Sr₆Ta₂O₁₁ (#1) by ML-DFT (r2SCAN) => ε_s 15
Ir₂O₂(V₂O₅)(VO₃)₂ (#82) by ML-hybrid DFT (HSE06) => predicted energy gap 1.2 eV